Machine-learning estimates, not calculations

monoclinic HfO2 [P21/c], Se on O's site next to interstitial O by surrogate HSE06 (remark: shallow levels aren't counted) => (+2/0) charge transition level above the VBM 2.4 eV